# Neural-network predictions for real and hypothetical materials (not calculations)

| Crystal | Symmetry | System | Theory | Remark | Result |
|---|---|---|---|---|---|
| tetragonal MgIn2S4 | I-4, no. 82 | point defect S_Mg | ML-r²SCAN with HSE06 band edges | further charges may be stable | transition level above valence band (0/-1) 2.06 eV |
| orthorhombic CdInPS | I212121, no. 24 | (100) surface plane, from the bulk band edges | ML-HSE06 | - | ionization potential 5.94 eV |
| tetragonal Ho2InAgTe5 | I-42d, no. 122 | point defect In_Te | ML-r²SCAN+rVV10 with HSE06 band edges | further charges may be stable; 4f levels left out | transition level above valence band (+1/0) 0.83 eV |
| tetragonal ScZr2As3 | P4/nmm, no. 129 | (100) surface plane | ML-r2SCAN | - | work function 3.86 eV |
| monoclinic Ca2Pt2Rh | C2/c, no. 15 | Ca_i diffusion, path: the easiest | ML-r²SCAN on a learned potential's paths | - | migration barrier 0.43 eV |
| Ti alloyed with Li (T = 650 K) | - | - | ML-r2SCAN | - | free energy of segregation to grain boundaries -0.16 eV |
| hexagonal Ac2Ir9B6 | P6/mmm, no. 191 | - | ML-r2SCAN | - | resistivity at 300 K 16.4 μΩ cm |
| tetragonal Ti4Ge4BiSb3 | P4/nmm, no. 129 | - | ML-r2SCAN | - | estimated band gap 0.00 eV |